ML-DFT (r2SCAN) predicts that triclinic K9La3Zn15Ni2Ag6 [P-1] has an estimated E_gap with SO coupling of 0.0 eV.